## orthorhombic ErAlTeO6 (Pna2_1), (120) surface
ML-r2SCAN meta-GGA results
remark: 4f levels left out
ionization energy: 6.50 eV

## cubic TlTe2 (Pa-3), neutral Te-site vacancy (VTe), Te-rich limit
ML-r2SCAN meta-GGA results
E_form: 0.34 eV